Surrogate-model predictions

When a Zr–O defect pair (Zr_Al–O_i) in rhombohedral AlLaO3 is calculated with ML-predicted HSE, the pair binding energy for (Zr_Al–O_i)[-1] formed from Zr_Al[+1] + O_i[-2] (isolated defects minus complex) is 1.02 eV. When a Ga–O defect pair (Ga_B–O_N) in c-BN is calculated with estimated HSE (remark: shallow levels aren't counted), the (+1/0) donor level above the valence band is 4.15 eV. When a B–Ga defect pair (B_Si–Ga_Si) in β-CSi is calculated with ML-predicted HSE (remark: shallow levels aren't counted), the acceptor ionization energy (0/-1) is 0.55 eV. We ran surrogate HSE on a Si–F defect pair (Si_Zn–F_i) in OZn and found that its pair binding energy for E_F = E_v + E_g/2 (isolated defects minus complex) is 1.07 eV. When N migration by the vacancy mechanism in NiSi2 in Fm-3m (fluorite-type, on Ni's site, paired with a vacancy of Ni) is calculated with ML-predicted r²SCAN, the migration barrier is 2.86 eV. We ran surrogate r²SCAN on Fe migration by the vacancy mechanism in HfO2 in Pca21 (polar orthorhombic, on Hf's site, paired with a vacancy of Hf, charge 0) and found that its migration barrier is 2.67 eV. When Nb migration by the interstitial mechanism in GeO2 in P3121 (α-quartz, charge +2) is calculated with ML-estimated r²SCAN, the migration barrier is 1.07 eV. We ran ML-HSE on Na on Zr's site next to interstitial F in HfZrO4 in Pc (an ordered alloy) and found that its pair binding energy for (Na_Zr–F_i)[-4] formed from Na_Zr[-3] + F_i[-1] (isolated defects minus complex) is 0.26 eV. We ran ML-predicted HSE on Be on Mg's site next to Li on Mg's site in MgO in Fm-3m (remark: shallow levels aren't counted) and found that its (0/-1) acceptor level below the conduction band is 5.59 eV. When a H–Li defect pair (H_i–Li_i) in Si is calculated with estimated HSE (remark: shallow levels aren't counted), the (+2/0) transition level above the valence band is 0.09 eV. When a Si–Zn defect pair (Si_O–Zn_Si) in α-quartz O2Si is calculated with ML-HSE (remark: shallow levels aren't counted), the (+4/+3) transition level above the valence band is 0.52 eV. We ran ML-estimated HSE on C on Ti's site next to Ca on Ti's site in rutile TiO2 in P42/mnm (remark: shallow levels aren't counted) and found that its (0/-2) transition level above the valence band is 0.79 eV.